Calculated results with some random noise added

Q: What does approximate HSE06 give for Ca on the Hf sublattice immediately neighbouring In substituting for Hf in monoclinic HfO2 (P21/c) (remark: the host may rearrange around Ca_Hf–In_Hf(0); the host may rearrange around Ca_Hf(0); the host may rearrange around In_Hf(+1))?
A: The binding energy at E_F = the host's own trapped hole's level is 0.9 eV.

Task: estimate the approximate HSE06 result for the first-neighbour pair formed by the Cl-on-C substitution and substitutional Ti on the Si site in 4H-SiC (P63mc).
Answer: binding energy for E_F pinned at the valence band's top 0.94 eV